ML estimates for known or invented materials (not first-principles results)

crystal & space group & functional & universal elastic anisotropy index \\
\hline
orthorhombic CoYbGe & No. 62 & ML-DFT-r2SCAN & 0.56 \\
rhombohedral Rh$_3$Mn$_2$ & No. 166 & ML-DFT-r2SCAN & 0.45 \\